Surrogate-model predictions

* β-Si3N4, C on Si's site next to C on Si's site: ML-HSE06 binding energy (positive if they attract) (C_Si(-1) + C_Si(0) → C_Si–C_Si(-1)) 1.15 eV
* bulk hexagonal BN, O on N's site next to Zn on B's site: ML-predicted HSE06 complex binding energy with E_F at the valence band's top 1.36 eV
* 4H-SiC, complex of an extra, interstitial Cr atom and a N interstitial: ML-estimated HSE06 binding energy (positive if they attract) (Cr_i(+1) + N_i(0) → Cr_i–N_i(+1)) 2.16 eV
* monoclinic HfO2, Y on Hf's site next to interstitial O: ML-predicted HSE06 binding energy of the pair in charge state +1 0.94 eV
* zinc-blende InP [F-43m], B_In-Nb_In pair: surrogate HSE06 binding energy of the pair in charge state +2 0.01 eV
* w-AlN, nearest-neighbour pair of Mn occupying one Al site and one Ba atom in place of a host Al atom: surrogate HSE06 binding energy (positive if they attract) (between neutral defects) 1.03 eV
* ceria (CeO2), Al on Ce's site next to interstitial Cl: ML-estimated HSE06 stabilization energy of the pair in Al_Ce(-1) + Cl_i(0) → Al_Ce–Cl_i(-1) 1.21 eV
* In0.5Ga0.5As, with In and Ga in alternate (001) planes (the real alloy is mostly random), one Y atom in place of a host Ga atom with In substituting for Ga as its nearest neighbour: surrogate HSE06 energy lowering upon pairing, In_Ga(0) + Y_Ga(0) → In_Ga–Y_Ga(0) -0.05 eV
* monoclinic ZrO2 [P21/c], Sn at a site normally held by Zr in the first coordination shell of the P-on-Zr substitution: surrogate HSE06 neutral binding energy 0.43 eV
* silicon, F_i interstitial next to a Ni interstitial: ML-estimated HSE06 pair binding energy (F_i(+1) + Ni_i(0) → F_i–Ni_i(+1)) 0.21 eV
* α-quartz SiO2 [P3221], Nb replacing a Si atom next to interstitial H: ML-estimated HSE06 binding energy (positive if they attract) (between neutral defects) 2.48 eV
* β-Ga2O3 [C2/m], W occupying one Ga site in the first coordination shell of Si at a site normally held by Ga: surrogate HSE06 binding energy, neutral complex from neutral partners -0.04 eV